Estimates from a network trained on simulations for possibly hypothetical materials (not calculations):

Compound & Space group & System & Method & Remark & Result \\
\hline
monoclinic Nb$_{2}$Ir$_{2}$GeSi & No. 6 & - & ML-r²SCAN & - & shear modulus 89 GPa \\
rhombohedral Sr$_{2}$TiNbS$_{6}$ & No. 166 & - & ML-HSE & - & estimated band gap 0.00 eV \\
tetragonal Pb & No. 141 & Pd in dilute solid solution & ML-r²SCAN & - & heat of solution from its element -0.11 eV \\
Zn2SeS & P3m1 & - & ML-r²SCAN & - & electron effective mass 0.173 electron masses \\
MoO3 & P21212 & O migration by the vacancy mechanism, charge: 2, path: the easiest & ML-r2SCAN on a learned potential's paths & - & migration barrier 0.80 eV \\
monoclinic Sr$_{2}$Mn$_{3}$(HAsO$_{4}$)$_{2}$(AsO$_{4}$)$_{2}$ & No. 14 & - & ML-r2SCAN+U & - & electron effective mass 0.44 electron masses \\
monoclinic Sr$_{5}$Zr$_{3}$Mn$_{2}$O$_{15}$ & No. 8 & - & ML-HSE06 with spin-orbit coupling where it matters, averaged at 300 K & - & mean hole mass in HSE06 2.64 mₑ \\
orthorhombic Mn$_{2}$Si$_{2}$B$_{3}$HO$_{10}$ & No. 55 & - & ML-r²SCAN & - & static dielectric constant 7.3 \\
triclinic Y$_{5}$W$_{6}$O$_{26}$ & No. 2 & - & ML-r2SCAN+U & - & electron effective mass 13.5 electron masses \\
amorphous Sr59Si36Sc5 oxynitride with 40% N & - & - & ML-r²SCAN & a learned potential made the glass & estimated gap with tail states 2.30 eV \\
(110)-oriented cubic Lu$_{2}$IrMg surface & No. 225 & - & an ML model of the study of adsorption in HSE06 (starting from r2SCAN's structures) & - & adsorption energy of N by HSE06 -1.59 eV \\
a-Te$_{0.65}$Si$_{0.2}$Zr$_{0.15}$O$_{0.959}$N$_{0.694}$ & - & - & ML-r2SCAN+rVV10 & a learned potential made the glass & formation energy -1.28 eV/atom \\
tetragonal SiO$_{2}$ & No. 86 & $\mathrm{Bi_{Si}}$ & ML-DD-RSH-CAM & further charges may be stable & transition level above valence band (+1/0) 4.65 eV \\
Zn2MnO4 & P4122 & Zn migration by the vacancy mechanism, charge: 2, path: the easiest & ML-HSE06 on a learned potential's paths & - & migration barrier 0.34 eV \\
triclinic ErZnCuO$_{3}$ & No. 1 & - & ML-r²SCAN & - & static dielectric constant 11.0 \\
(1$\bar{1}$0)-oriented triclinic V$_{6}$Si$_{2}$O$_{13}$ surface & No. 2 & - & ML-r²SCAN & - & adsorption energy of H by r2SCAN -0.39 eV \\
rhombohedral MgTiO$_{3}$ & No. 161 & $\mathrm{O_{i}}$ & ML-HSE & further charges may be stable & transition level above valence band (+1/0) 1.42 eV \\
cubic ZnCa$_{15}$O$_{16}$ & No. 229 & - & ML-r2SCAN+rVV10 & - & formation energy -3.17 eV per atom \\
trigonal Cs$_{6}$Ba$_{6}$Sr$_{3}$MoO$_{15}$ & No. 143 & - & ML-r²SCAN & - & mean lattice thermal conductivity with one isotope of each element at 300 K by the Boltzmann equation in r2SCAN 1.16 W/(m K) \\
monoclinic Co$_{3}$Sb(PO$_{4}$)$_{4}$ & No. 6 & - & ML-PBEsol+U & - & static dielectric constant 10.1 \\
orthorhombic BaZr$_{2}$ & No. 62 & Zr–Ba antisite pair, charge: 0 & ML-r²SCAN & - & energy to exchange two nearby atoms 1.50 eV \\
triclinic LiAl$_{3}$V$_{2}$Ru$_{6}$O$_{17}$ & No. 2 & - & ML-r2SCAN+U & - & estimated band gap 0.31 eV \\
(001)-oriented tetragonal Sr$_{6}$N$_{2}$Te$_{3}$ surface & No. 139 & - & ML-r²SCAN & - & ionization energy 3.55 eV \\
cubic Co$_{3}$Au$_{7}$ & No. 229 & - & ML-r²SCAN & - & phonon-limited resistivity at 300 K 13.3 μΩ cm \\